# Machine-learning estimates for possibly hypothetical materials

Calculations on the (100) face of magnesium cadmium zinc selenide (Mg₂CdZn₂Se₅) (I-4m2, tetragonal) with ML-r²SCAN+rVV10 yield an estimated energy gap at the surface of 2.04 eV.

Calculations on Ca₂MnAl₂Ni₄BO₁₆ (P-1, triclinic) with ML-r²SCAN+U shifted to the HSE06 gap yield a n_∞ of 2.29.

Calculations on AgUO3 (Pnma) with ML-r²SCAN+U yield an electron effective mass along the c axis of 3.8 m0.

Calculations on Ca₃B₂N₄ (Pnnm, orthorhombic) (at a temperature of 300 K) with ML-r2SCAN yield a phonon frequency below which 90% of the heat is carried of 227 1/cm.

With ML-r2SCAN, we obtain for V4GaRuC2 (Pmma) a shear wave velocity of 4.30 km s⁻¹.

With ML-r²SCAN+rVV10 with HSE06 band edges, we obtain for I4/mcm W5Si3(100) on F-43m ZnS(110) (remark: this method failed a lab check) a p-type Schottky barrier height of 2.13 eV.

With ML-r²SCAN+rVV10 and r²SCAN, we obtain for barium yttrium titanium telluride (BaYTiTe₃) (Fdd2, orthorhombic) an average LO phonon energy of 20.3 meV.

With ML-r2SCAN, we obtain for intermetallic Y₈RhAu₂ (C2/m, monoclinic) a Q_LSP (−ε′/ε″) at 633 nm of 0.15.